Approximate values: calculated results with some random noise added.

The entry for the interface of ZnxMg1−xTe (x = 0.1875) with MgTe, strained to CdTe (001) records the approximate HSE06+SOC conduction-band offset (MgTe minus Zn0.1875Mg0.8125Te) as about 0.13 eV.
The approximate HSE06+SOC prediction for the conduction-band offset (Ge minus GaP0.6875Sb0.3125) of the interface of GaP1−xSbx (x = 0.3125) with Ge, strained to Ge (110) (remark: this method failed a lab check: barrier for electrons) is -0.23 eV.
For reference, the approximate HSE06+SOC conduction-band offset (InAs0.125P0.875 minus In0.75Ga0.25As) for the interface of InxGa1−xAs (x = 0.75) with InAs1−xPx (x = 0.875), strained to GaSb (001) is 0.65 eV.
Method: approximate HSE06+SOC; property: conduction-band offset (InSb minus InAs0.125Sb0.875); structure: the interface of InAs1−xSbx (x = 0.875) with InSb, strained to InAs0.125Sb0.875 (110) (remark: a layer has next to no gap); value: 0.28 eV.
Approximate HSE06+SOC conduction-band offset (Si0.1875Ge0.8125 minus Si) for the interface of Si with Si1−xGex (x = 0.8125), strained to Si0.21875Ge0.78125 (001): about 0.50 eV.
Our approximate HSE06+SOC estimate of the conduction-band offset (Si0.15625Ge0.84375 minus Si0.84375Ge0.15625) for Si0.84375Ge0.15625/Si0.15625Ge0.84375 on Si0.75Ge0.25(001) is 0.30 eV.
Property: conduction-band offset (Hg0.4375Zn0.5625Se0.8125Te0.1875 minus Cd0.3125Mg0.6875S0.1875Se0.8125); system: the interface of Cd0.3125Mg0.6875S0.1875Se0.8125 with Hg0.4375Zn0.5625Se0.8125Te0.1875, strained to InP (001); approximate HSE06+SOC value: about -1.02 eV.
Note on the interface of ZnSe with GaAs1−xPx (x = 0.1875), strained to Ge (110) (remark: this method failed a lab check: barrier for electrons): conduction-band offset (GaAs0.8125P0.1875 minus ZnSe) with approximate HSE06+SOC is 0.06 eV.
The approximate dielectric-dependent hybrid+SOC result for the conduction-band offset (K0.5Ag0.5NbO3 minus BaTiO3) of the interface of BaTiO3 with KxAg1−xNbO3 (x = 0.5), strained to BaTiO3 (001) (remark: this method failed a lab check: barrier for electrons) is -0.50 eV.
As for the interface of SrHfxSn1−xO3 (x = 0.5) with KxAg1−xNbO3 (x = 0.5), strained to K0.5Ag0.5NbO3 (001) (remark: this method failed a lab check: barrier for electrons), the conduction-band offset (K0.5Ag0.5NbO3 minus SrHf0.5Sn0.5O3) with approximate dielectric-dependent hybrid+SOC comes out at about -3.22 eV.
The conduction-band offset (MgSe0.6875Te0.3125 minus Zn0.75Cd0.25Te) obtained with approximate HSE06+SOC for the interface of ZnxCd1−xTe (x = 0.75) with MgSe1−xTex (x = 0.3125), strained to GaSb (001) is 0.00 eV.
Entry for the interface of Cd0.0625Mg0.9375S0.1875Se0.8125 with HgxCd1−xS (x = 0.5), strained to InP (001): approximate HSE06+SOC conduction-band offset (Hg0.5Cd0.5S minus Cd0.0625Mg0.9375S0.1875Se0.8125) = -1.8 eV.
The predicted conduction-band offset (ZnSe0.75Te0.25 minus Ge) for the interface of Ge with ZnSe1−xTex (x = 0.25), strained to Ge (110) (remark: this method failed a lab check: barrier for electrons), using approximate HSE06+SOC, is 0.3 eV.
Q: What is the approximate HSE06+SOC conduction-band offset (In0.3125Ga0.6875P minus Al0.4375Ga0.5625As0.5P0.5) for Al0.4375Ga0.5625As0.5P0.5/In0.3125Ga0.6875P on GaAs(001)? A: 0.1 eV.
Question: For the interface of InxAl1−xP (x = 0.25) with AlAs1−xPx (x = 0.8125), strained to GaAs (110), what is the conduction-band offset (AlAs0.1875P0.8125 minus In0.25Al0.75P) in approximate HSE06+SOC? Answer: -0.2 eV.
The table lists the approximate HSE06+SOC conduction-band offset (Si0.75Ge0.25 minus Si) for the interface of Si with Si1−xGex (x = 0.25), strained to Si0.75Ge0.25 (001) as 0.34 eV.
Result for the interface of Al0.0625Ga0.9375As0.5P0.5 with In0.1875Al0.75Ga0.0625P, strained to AlAs0.25P0.75 (001), approximate HSE06+SOC level, conduction-band offset (In0.1875Al0.75Ga0.0625P minus Al0.0625Ga0.9375As0.5P0.5): -0.55 eV.
